# Values estimated by a neural network for real and hypothetical materials (not calculations)

[ML-DFT-r2SCAN] YIr2B2C [I4/mmm]: product of electrical resistivity ρ and carrier mean free path λ = 12.1 ×10⁻¹⁶ Ω m²
[ML-r²SCAN+U] SrTi(VO4)2 [R-3]: density of states effective mass for electrons = 4.7 mₑ
[ML-r²SCAN+rVV10 with HSE06 band edges] In(110) on a cubic C(100) substrate (remark: this method failed a lab check): p-type Schottky barrier height = 1.00 eV
[ML-r²SCAN with spin–orbit coupling] Rb5BrF4 [C2/m]: SOC-corrected r2SCAN band gap = 5.04 eV
[ML-r²SCAN+U+rVV10] SrAl2I8 [C2/m]: ΔHf (incl. SOC) = -1.07 eV per atom
[ML-DFT-r2SCAN] Mg3Zn8Al [R3m]: estimated band gap in the presence of spin-orbit coupling = 0.00 eV
[ML-DFT-r2SCAN] Hf6Pt7Al16 [Fm-3m]: imaginary part of the relative permittivity at 633 nm = 21.0
[ML-r²SCAN+rVV10] Te4Mo5Se6 [Pm]: VB1–VB2 splitting = 0.242 eV